Task: estimate the ML-DFT-HSE06 result for sodium pertechnetate (Cmcm, #63).
Answer: predicted band gap 4.75 eV

Q: What does ML-DFT-HSE06 give for PtTe$_7$Se$_{32}$ (P1, #1)?
A: The predicted band gap is 1.05 eV.

Task: estimate the ML-DFT-HSE06 result for Fe3Co7Te3 (P63/mmc).
Answer: predicted band gap 0.00 eV

Q: What does ML-DFT-HSE06 give for Si$_{16}$H$_{24}$C$_{15}$N$_4$O$_4$F$_4$ (P3$_1$21, #152)?
A: The predicted band gap is 4.56 eV.